* Ba6 Bi2 P1 Sb1 (space group P2_1/c, No. 14): ML-r²SCAN optical dielectric constant calculated with r2SCAN 8.4
* La4Ti3O12 (space group P1): ML-r²SCAN high-frequency dielectric constant 5.08
* PbAs2O4 (space group P21/c): ML-r²SCAN optical dielectric constant calculated with r2SCAN 4.13
* Ga1 Na3 P4 Sr3 (space group P6_3mc, No. 186): ML-HSEsol high-frequency dielectric constant 6.43
* Al1 Cu1 O16 V14 (space group P2_1, No. 4): ML-r²SCAN high-frequency dielectric constant 9.1
* Br1 I1 Sr1 (space group C2/m, No. 12): ML-HSE06 high-frequency dielectric constant 3.14
* In1 Na1 Se2 (space group P2_1/c, No. 14): ML-r²SCAN optical dielectric constant calculated with r2SCAN 5.38
* LaNiSeO6 (space group C2): ML-HSE06 high-frequency dielectric constant 4.48
* Sr2HfSiNiS6 (space group P-1): ML-r²SCAN high-frequency dielectric constant 6.83
* Bi8 Br1 Cl3 Nd4 O16 (space group P-1, No. 2): ML-r²SCAN high-frequency dielectric constant 4.88
* Ca2 O8 Ti3 (space group C2/m, No. 12): ML-HSE06 high-frequency dielectric constant 4.13
* Be1 K1 Li1 S2 (space group P1, No. 1): ML-r²SCAN high-frequency dielectric constant 3.60
* Fe1 Nd1 Ni1 O9 Ta2 (space group P-1, No. 2): ML-HSE06 high-frequency dielectric constant 4.79
* Ba3 Hf1 O16 Sn12 (space group Pm, No. 6): ML-r²SCAN0 high-frequency dielectric constant 5.30
* Ag2 B1 La1 O8 Pt4 (space group C2/m, No. 12): ML-r²SCAN optical dielectric constant calculated with r2SCAN 8.3
* Al14 As4 P8 Te9 Zn6 (space group P1, No. 1): ML-r²SCAN high-frequency dielectric constant 7.95